Output of a DFT surrogate for known or invented materials (not calculations)

We ran ML-r2SCAN on the (11-1) surface of Nd2O2(O2) in C2/m (remark: 4f levels left out) and found that its VBM depth below vacuum is 5.2 eV. We ran ML-r²SCAN+rVV10 on monoclinic LaAsSe in C2/m, no. 12 and found that its elastic shear modulus is 40 GPa. We ran ML-r²SCAN+rVV10 on the monoclinic CGeSeS2(20-1) surface in C2/m, no. 12 (from the bulk band edges) and found that its VBM depth below vacuum is 5.5 eV. When the largely disordered LaAu/amorphous HfO2 interface, interfacial oxygen 4.5 nm⁻² is calculated with ML-r2SCAN (remark: a learned potential made the glass), the unrelaxed interfacial separation energy per unit area is 3.6 J/m2. When amorphous Si59Cd29Na12 oxide is calculated with ML-r2SCAN (remark: a learned potential made the glass), the ε_s is 7.1. We ran ML-r2SCAN on monoclinic ZnBaN2 in C2/m, no. 12 and found that its effective hole mass is 1.0 mₑ. When rhombohedral Mg2ZnMoO6 in R3, no. 146 is calculated with ML-r²SCAN, quasi-harmonic to first order, the direction-averaged linear expansion coefficient α_L(300 K) computed with the r2SCAN functional is 11 ppm/°C. We ran ML-HSE06 on a V_{Tl} center in monoclinic RbTlTe5 in Cm, no. 8 (remark: further charges may be stable) and found that its E(0/-) - E_VBM is 0.0 eV.